Estimates, from a fitted model

# ML-estimated enthalpy of formation from the elements [eV per atom]; ML-estimated Debye temperature θ_D [kelvin]; ML-estimated compression modulus [GPa]; ML-estimated atomic volume Ω [Å³]; ML-estimated shear modulus [GPa]
Sm$_2$Ti$_3$ | -0.04, 236, 64, 23, 25.8
Fm$\bar{3}$c Pd$_{13}$Mn | -0.10, 275, 182, 14.9, 53
SmRu8 | 0.01, 349, 225, 15.3, 100
TmMn$_4$Cu | -0.12, 330, 102, 15.2, 58
Mg$_{13}$O$_3$ | -0.85, 473, 54, 17.7, 29.3
GdEr$_6$Sn$_6$ClO$_{22}$ | -2.95, 456, 178, 13.0, 81
KNi2Lu3CaF16 | -3.61, 367, 75, 13.1, 37.2
NF5 | -0.68, 170, 5.7, 13.4, 3.85